Machine-learning estimates, not calculations

{"compound": "hexagonal WS2(0001)/hexagonal InN(11-20) interface", "method": "estimated r2SCAN+rVV10", "W_sep [J/m²]": 0.42}
{"compound": "cubic LiZn(100)/hexagonal Mg(0001) interface", "method": "estimated r2SCAN+rVV10", "W_sep [J/m²]": 1.39}